Rough figures, taken from calculations and perturbed at random.

Q: What is the approximate HSE06 migration barrier (along [0 1 0]) for Ge migration by the interstitial mechanism in Al2O3 (C2/m, θ-phase, charge 0)? A: about 0.7 eV.
For the 2D heterostructure BiOCl/PbFI (remark: this method failed a lab check: barrier for holes), the hole barrier from the lower sheet into the upper expected from approximate r2SCAN+rVV10 with HSE06 band edges is 0.97 eV.
Applied to interfacial As-site S in the In$_{0.5}$Al$_{0.5}$As/In$_{0.5}$Ga$_{0.5}$As(001) heterostructure (impurity sheet density 1.44×10¹⁴ cm⁻²), approximate HSE06 gives the segregation energy (from the interior of In0.5Al0.5As) as -0.1 eV.
In this work, the conduction offset (film less substrate) for the tetragonal PdSe(110)/monoclinic HgCdO$_{2}$(11$\bar{1}$) interface at the approximate r2SCAN+rVV10 with HSE06 band edges level is -0.82 eV.
The entry for As for Si in plane 2 (site 4, with 4 Si as neighbours) at a contact of amorphous Mo0.33Si0.67 on Si, sample 2 records the approximate HSE06+SOC shift of the electron barrier as -0.08 eV.
Approximate HSE06+SOC predicts the hole barrier from the first layer into the second for a GaAs$_{1-x}$Sb$_{x}$ (x = 0.8125)/In$_{0.8125}$Al$_{0.1875}$As$_{0.875}$Sb$_{0.125}$ heterostructure, strained to AlAs$_{0.375}$Sb$_{0.625}$ (001) to be 0.52 eV.
When the C-decorated Cu Σ5(310) grain boundary (one C atom in each of interstitial voids 1 and 3) is treated with approximate LDA (VASP, on a learned potential's structure), the segregation energy per defect is about -0.3 eV.
Approximate r2SCAN (VASP, relaxed) | sample 4 of the a-Ti$_{0.50}$(Si,Ge)0.50/Si$_{0.5}$Ge$_{0.5}$ contact stack with P in place of Ge in the film (site 6, coordination shell of 7 Ti, 1 Ge and 1 Si) | segregation energy from the bulk | about -1.25 eV
As for Br migration by the interstitial mechanism in GeO2 (P42/mnm, rutile, charge -1), the migration barrier (in all three dimensions) with approximate HSE06 comes out at about 0.86 eV.
For Mg diffusing interstitially in HfO$_{2}$ (Pca2$_{1}$, no. 29, polar orthorhombic, q = +2), the upper bound on the migration barrier (in all three dimensions) expected from approximate r2SCAN is 3.92 eV.
For reference, the approximate r2SCAN transition level above valence band (+2/+1) for a Se substitutional on P neighboring a P-on-In antisite in zincblende InP is about -0.13 eV.
The short answer is that the approximate r2SCAN activation energy of diffusion for diffusion of the Zn$_{Cu}$-V$_{Cu}$ complex in Cu (Fm$\bar{3}$m, no. 225, fcc) is 2.0 eV.
Property: binding energy (positive if they attract) (between neutral defects); system: a Sc substitutional on Mg neighboring a N substitutional on O in rocksalt MgO; approximate HSE06 value: 4.72 eV.
[approximate r2SCAN] The top of the highest hop in which the guest moves for diffusion of the As$_{Te}$-V$_{Te}$ complex in CdTe (F$\bar{4}$3m, no. 216, zinc-blende, q = +1) is about 1.3 eV.
Based on approximate HSE06, the binding energy (positive if they attract) (between neutral defects) for a La substitutional on Zr neighboring a Ga substitutional on Hf in HfZrO$_{4}$ (Pc, no. 7, ordered mixed crystal) (remark: the host may rearrange around Ga_Hf–La_Zr(0)) is estimated at 1.42 eV.
